Approximate values from a learned model for materials that may not exist (not first-principles results)

ML-r²SCAN+rVV10 run on AuZn (100) on Th2N2Te (101) finished: shortest distance across the interface = 2.00 Å
ML-r²SCAN+rVV10 run on LiBr (110) on YbHg (100) finished: shortest distance across the interface = 2.84 Å
ML-r²SCAN+rVV10 run on Fd-3m PrMg2(111) on P-3m1 BaMg2As2(0001) finished: shortest distance across the interface = 2.85 Å
ML-r²SCAN+rVV10 run on CaTi2O4 (001) on NdPt2 (111) finished: shortest distance across the interface = 2.22 Å
ML-r²SCAN+rVV10 run on NbSb2 (10-1) on Ca3VN3 (001) finished: shortest distance across the interface = 2.21 Å
ML-r²SCAN+rVV10 run on RuAl (110) on BaO2 (001) finished: shortest distance across the interface = 1.76 Å
ML-r²SCAN+rVV10 run on Pd3Sn (100) on Ti4O5 (101), coincidence cell 4 finished: shortest distance across the interface = 2.39 Å
ML-r²SCAN+rVV10 run on Zn2V2O7 (110) on In4Sn3O12 (001) finished: shortest distance across the interface = 1.92 Å
ML-r²SCAN+rVV10 run on P63/mmc Cr2AlC(0001) on Pc Ag2ZnSiO4(010) finished: shortest distance across the interface = 1.93 Å
ML-r²SCAN+rVV10 run on RuO2 (100) on TiH2 (101) finished: shortest distance across the interface = 1.76 Å
ML-r²SCAN+rVV10 run on Nb3Pt (100) on Sr4As2O (001) finished: shortest distance across the interface = 2.70 Å
ML-r²SCAN+rVV10 run on Bi2Te3 (0001) on Ag3Sn (100) finished: shortest distance across the interface = 2.94 Å
ML-r²SCAN+rVV10 run on FeAl6 (001) on GdGaO3 (001) finished: shortest distance across the interface = 1.79 Å
ML-r²SCAN+rVV10 run on Fm-3m Xe(110) on P63/mmc SrIn2P2(10-10) finished: shortest distance across the interface = 3.51 Å
ML-r²SCAN+rVV10 run on CaO (100) on TaBO4 (110) finished: shortest distance across the interface = 2.40 Å
ML-r²SCAN+rVV10 run on Na (100) on CaS (100) finished: shortest distance across the interface = 2.87 Å
ML-r²SCAN+rVV10 run on KCl (100) on tetragonal BaTiO3 (100) finished: shortest distance across the interface = 2.59 Å
ML-r²SCAN+rVV10 run on P63/mmc Ho(10-10) on P63/mmc LiO(0001) finished: shortest distance across the interface = 2.04 Å
ML-r²SCAN+rVV10 run on PbSe (110) on AuGe (10-10) [P63/mmc] finished: shortest distance across the interface = 2.55 Å
ML-r²SCAN+rVV10 run on Fddd TiSi2(111) on Fm-3m La(110), fit 2 finished: shortest distance across the interface = 2.81 Å
ML-r²SCAN+rVV10 run on Tb (0001) on As2O5 (100) finished: shortest distance across the interface = 2.08 Å
ML-r²SCAN+rVV10 run on K2PtS2 (011) on BeTe (100), coincidence cell 2 finished: shortest distance across the interface = 2.02 Å
ML-r²SCAN+rVV10 run on RuO2 (110) on monoclinic HfZrO4 (001) [ferroelectric hafnia (100)] finished: shortest distance across the interface = 1.98 Å
ML-r²SCAN+rVV10 run on Fm-3m PbSe(100) on Fm-3m TiN(100) finished: shortest distance across the interface = 2.82 Å
ML-r²SCAN+rVV10 run on Ti2AlN (0001) on TaBO4 (100) finished: shortest distance across the interface = 1.97 Å
ML-r²SCAN+rVV10 run on TaB (111) on AlN (10-10), coincidence cell 2 finished: shortest distance across the interface = 1.85 Å
ML-r²SCAN+rVV10 run on Ga2AsP (100) [zincblende (110)] on LiNbO2 (0001), coincidence cell 2 finished: shortest distance across the interface = 2.66 Å
ML-r²SCAN+rVV10 run on In (001) on Ru (10-10) finished: shortest distance across the interface = 2.67 Å
ML-r²SCAN+rVV10 run on CoGe2 (201) on Cr2AlC (10-10) finished: shortest distance across the interface = 2.13 Å
ML-r²SCAN+rVV10 run on HfSi (210) on BiNbO4 (010) finished: shortest distance across the interface = 1.90 Å
ML-r²SCAN+rVV10 run on Bi2Se3 (0001) on La2GeI2 (0001) finished: shortest distance across the interface = 3.77 Å
ML-r²SCAN+rVV10 run on Na4OI2 (001) on Si (100) finished: shortest distance across the interface = 2.79 Å